Machine-learning estimates, not calculations

## 4H-SiC [P63mc], Mg on the C sublattice and one H atom in an interstitial position side by side
ML-estimated HSE06 results
binding energy of the 0 complex: 2.19 eV

## m-HfO2, Y_Hf substitutional defect next to an interstitial Fe atom
surrogate HSE06 results
binding energy of the neutral pair: 3.6 eV